These calculated values have been blurred a little, so none is exact

{"formula": "indium gallium zinc oxide InGaZnO4", "sg": "P2/m", "case": "pair made of a gallium antisite on the zinc site and a hafnium-for-indium substitution, ordered alloy structure", "xc": "approximate HSE06", "complex binding energy (> 0 is attractive) for neutral pair from neutral constituents [eV]": 0.03}